Machine-learning estimates, not calculations

Calculations on tetragonal ZrO2(001) covered by tetragonal Ti5Te4(110) with surrogate r2SCAN+rVV10 (remark: this method failed a lab check: work of separation) yield a work of separation of 1.02 J/m².
With surrogate r2SCAN+rVV10, we obtain for cubic FeNi3(100) covered by rock-salt NdTe(100) a work of separation of 2.41 J/m².
With surrogate r2SCAN+rVV10, we obtain for body-centered tetragonal In(001) covered by cubic PtAl(110) a work of separation of 2.23 J/m².
Calculations on cubic SrHg(110) covered by cubic YB6(111) with surrogate r2SCAN+rVV10 yield a work of separation of 1.21 J/m².
Calculations on hexagonal VP(10-10) covered by cubic ThN(111) with surrogate r2SCAN+rVV10 yield a work of separation of 2.89 J/m².
Calculations on orthorhombic Pd3S(110) covered by hexagonal ZrNi3(0001) with surrogate r2SCAN+rVV10 yield a work of separation of 3.4 J/m².
With surrogate r2SCAN+rVV10, we obtain for Pm-3n V3Ge(110) on R-3m NaInS2(10-14) (remark: this method failed a lab check: work of separation) a work of separation of 2.28 J/m².
With surrogate r2SCAN+rVV10, we obtain for ε-GaSe(0001) covered by cubic RhSi(111) (remark: this method failed a lab check: work of separation) a work of separation of 1.28 J/m².
With surrogate r2SCAN+rVV10, we obtain for cubic AlAs(110) covered by orthorhombic Al2TiO5(010) a work of separation of 0.63 J/m².
Calculations on c-BN(110) covered by rhombohedral RbDyO2(0001) with surrogate r2SCAN+rVV10 yield a work of separation of 0.38 J/m².
With surrogate r2SCAN+rVV10, we obtain for tetragonal K2UO4(001) covered by trigonal Zr5Te6(10-11) (remark: this method failed a lab check: work of separation) a work of separation of 0.43 J/m².
Calculations on cubic NaCl(100) covered by fcc Rh(110) with surrogate r2SCAN+rVV10 (remark: this method failed a lab check: work of separation) yield a work of separation of 0.83 J/m².
Calculations on the Be(0001)–Hf-terminated SrHfO3(101) interface with surrogate r2SCAN+rVV10 (remark: this method failed a lab check: a work of adhesion's change between two substrates) yield a work of separation of 1.29 J/m².
With surrogate r2SCAN+rVV10, we obtain for cubic Rb2PtCl6(100) covered by tetragonal MgF2(100) a work of separation of 0.17 J/m².
With surrogate r2SCAN+rVV10, we obtain for Pa-3 PtP2(100) on P-43m Cu3VSe4(100) a work of separation of 0.97 J/m².
With surrogate r2SCAN+rVV10, we obtain for trigonal Sm2O2S(01-11) covered by orthorhombic Pd2B(010) (remark: this method failed a lab check: work of separation) a work of separation of 0.98 J/m².
Calculations on CsCl-type TbZn(100) covered by rhombohedral MoB2(10-14) with surrogate r2SCAN+rVV10 yield a work of separation of 3.34 J/m².
With surrogate r2SCAN+rVV10, we obtain for tetragonal MnIr(101) covered by fcc Rh(111) a work of separation of 5.22 J/m².
With surrogate r2SCAN+rVV10, we obtain for rhombohedral ZnPdF6(0001) covered by rhombohedral RhF3(0001) a work of separation of 2.5 J/m².
Calculations on I4/mcm Pt3Ge(101) on C2/m TaTe2(20-1) with surrogate r2SCAN+rVV10 yield a work of separation of 1.15 J/m².
Calculations on cubic HfPdSn(100) covered by cubic VN(100) with surrogate r2SCAN+rVV10 (remark: this method failed a lab check: work of separation) yield a work of separation of 1.52 J/m².
Calculations on tetragonal TiAl3(101) covered by hexagonal Ta2AlC(0001) with surrogate r2SCAN+rVV10 yield a work of separation of 4.17 J/m².
Calculations on tetragonal CuGaS2(110) covered by cubic HfPdSn(110) with surrogate r2SCAN+rVV10 yield a work of separation of 1.63 J/m².
Calculations on Fm-3m Co(100) on Fm-3m YN(100) with surrogate r2SCAN+rVV10 (remark: this method failed a lab check: work of separation) yield a work of separation of 1.43 J/m².